Surrogate-model predictions for known or invented materials:

* CdAgScS3 in Cmcm: ML-r2SCAN electron effective mass along c 1.44 m0
* PbK2F4 in Cmmm: ML-r²SCAN+rVV10 electron effective mass along c 0.65 m0
* CoTl3TaO5 in I-4m2: ML-r²SCAN+rVV10 electron effective mass along c 0.63 m0
* In3GdO6 in P2_1/c: ML-r²SCAN+rVV10 electron effective mass along c 0.30 m0
* Bi6SiTe10 in R-3m: ML-r²SCAN+rVV10 electron effective mass along c 1.39 m0
* MnCo3Cu3Te2PdO16 in P-1: ML-r²SCAN+U electron effective mass along c 6.5 m0
* U7ThP8O40 in P2_12_12_1: ML-r²SCAN+U electron effective mass along c 21.0 m0
* TaP2O6 in C2/c: ML-r²SCAN+U electron effective mass along c 1.91 m0
* Rb6Ba3CaSe7O22 in P1: ML-r2SCAN electron effective mass along c 3.1 m0
* In4Ga2Se6S3 in Imm2: ML-r²SCAN+rVV10 electron effective mass along c 0.196 m0
* BiZr4Lu7O20 in Cmcm: ML-r2SCAN electron effective mass along c 1.81 m0
* Rb2SrRu2O6 in R-3m: ML-r2SCAN electron effective mass along c 33 m0
* C16H8Te3 in Pmn2_1: ML-r²SCAN+rVV10 electron effective mass along c 1.80 m0
* Ra2HI2F in P-4m2: ML-r²SCAN+rVV10 electron effective mass along c 0.79 m0
* Rb2Li2ZrO4 in C222: ML-r²SCAN+rVV10 electron effective mass along c 0.57 m0
* W3PbCs2O12 in R-3m: ML-r2SCAN electron effective mass along c 1.12 m0